Estimates from a network trained on simulations:

At the ML-r²SCAN+rVV10 level, amorphous 55ZnO·17Ga₂O₃·28.1SnO₂ (remark: a learned potential made the glass) shows a density (d) of 5.82 g cm⁻³.
According to ML-r2SCAN, amorphous Si59Nb41 (remark: a learned potential made the glass) has a density (d) of 5.95 g cm⁻³.
According to ML-r2SCAN, amorphous Co₈₂Mg₁₈ alloy (remark: a learned potential made the glass) has a density (d) of 7.18 g cm⁻³.
At the ML-r2SCAN level, a-Co₅₅B₄₅ (remark: a learned potential made the glass) shows a density (d) of 7.52 g cm⁻³.